Machine-learning estimates, not calculations

formula  theory  remark  ideal work of separation [J m-2]
TiN (100) [Fm-3m]/Cu2HgSiTe4 (110) [I-42m] junction  ML-predicted r2SCAN+rVV10  this method failed a lab check: work of separation  0.8